Surrogate-model predictions for known or invented materials.

Calculations on K2MnP2S4O3 [Immm] with ML-r²SCAN+rVV10 yield an E_form of -1.45 eV per atom.

Calculations on the neutral selenium vacancy in V3Se5 [C2/m] (under selenium-rich conditions) with ML-r²SCAN+rVV10 yield an E_form of 2.10 eV.

Calculations on Ca6Be3B4P10 [C2] with ML-r²SCAN yield a compression modulus of 65 GPa.

Calculations on PtSiSb2 [P21/c] with ML-r²SCAN+rVV10 yield an estimated bandgap energy of 0.00 eV.

With ML-r²SCAN+rVV10 with HSE06 band edges, we obtain for the AuAl2(111)/1L GaTe junction (remark: this method failed a lab check) an n-type SBH of 0.56 eV.

Calculations on cerium diffusing interstitially in KCeMnWO6 [P-1] (ion charge: 2, path: the easiest) with ML-r²SCAN on a learned potential's paths yield a migration energy of 1.58 eV.

With ML-r²SCAN with HSE06 band edges, we obtain for the antimony vacancy in Cs3NaSb2 [C2/c] (remark: further charges may be stable) an ε(1+/0) − Ev of 0.78 eV.

With ML-r²SCAN+U+rVV10, we obtain for KRbCr2CuO8 [P-1] a compression modulus of 35.1 GPa.

With ML-r²SCAN+rVV10, we obtain for amorphous Si54Al46 oxynitride with 5% N (remark: a learned potential made the glass) an energy of formation of -2.92 eV per atom.

Calculations on Ba2LaGa3Ge4O14 [P222] with ML-r²SCAN and HSE06 yield a high-frequency relative permittivity of 3.33.

With ML-r²SCAN with HSE06 band edges, we obtain for germanium substituting for silicon in orthorhombic FeSi2 (remark: further charges may be stable) an acceptor ionization energy (0/1-) of 1.43 eV.

Calculations on the Pa3Cr7Sb2PtN4 (112) surface [P-4m2] with ML-r²SCAN yield a surface formation energy of 1.36 J/m2.